Output of a DFT surrogate for real and hypothetical materials (not first-principles results).

At the ML-r²SCAN+rVV10 level, P6₃/mmc PdTe(10-10) on an I4₁/a CaWO₄(101) substrate (remark: this method failed a lab check) shows a work of separation W_sep of 0.33 J m-2.

According to ML-DFT (r2SCAN), a-Si₀.₆₇Al₀.₃₃O₁.₁₆N₀.₄₅ (remark: a learned potential made the glass) has a formation energy E_f of -2.37 eV atom⁻¹.

According to ML-DFT (r2SCAN), Ca(HSeO3)2·H2O (P-1) has a B_0 of 30.5 GPa.

At the ML-DFT (r2SCAN) level, In₄IrN₅ (Cmc2₁) shows a modulus of rigidity of 50 GPa.